Estimates from a network trained on simulations for materials that may not exist (not simulated directly).

We ran ML-r2SCAN meta-GGA on intermetallic Hf4RuPtZn2 (#166) and found that its interband part of Im ε(ω) at a photon energy of 1 eV is 37.